# Surrogate-model predictions for materials that may not exist (not first-principles results)

We ran ML-r²SCAN+rVV10 on a-Al10Sb28Te62 (remark: a learned potential made the glass) and found that its density is 5.53 g/cm³.
When amorphous B31Co51Fe13P5 alloy is calculated with ML-r²SCAN (remark: a learned potential made the glass), the density is 7.61 g/cm³.
When amorphous Ca49Al32Ti19 oxide is calculated with ML-r²SCAN+rVV10 (remark: a learned potential made the glass), the density is 3.11 g/cm³.
We ran ML-r²SCAN+rVV10 on amorphous Ba58B42 oxide (remark: a learned potential made the glass) and found that its density is 4.69 g/cm³.